Sr₂PbSe₃ (No. 71), neutral point defect Va(Se), Se-rich; ML-r2SCAN+rVV10; formation energy 3.9 eV
iridium (Ir) (No. 225), dilute limit of Fe doping; ML-r2SCAN; heat of solution from its element -0.4 eV
ordered BaSe₀.₈S₀.₂ (No. 71), point defect K(Ba); ML-HSE06 (remark: further charges may be stable); transition level above valence band (+1/0) 0.1 eV
β-AlGaO₃/β-Ga₂O₃ grown on β-Al₁.₂₅In₀.₅Ga₀.₂₅O₃(001); an ML model of a dielectric-dependent hybrid + spin-orbit coupling (remark: this method failed a lab check); electron barrier from the first layer into the second -0.9 eV